Cd2US6 possesses an ML-estimated formation enthalpy of -0.94 eV atom⁻¹.